Neural-network predictions

Ge₃CS₈ (#115) (temperature: 300) was studied in ML-r²SCAN+rVV10, where its average lattice thermal conductivity κL at 300 K without isotope scattering (Boltzmann transport equation, r2SCAN) equals 11 W/m·K.